Estimated by a model fitted to DFT

According to estimated r²SCAN+rVV10, Pm-3m ZrIr3(100) on I4/mmm Pa(110) has a work of separation W_sep of 6.4 J/m^2.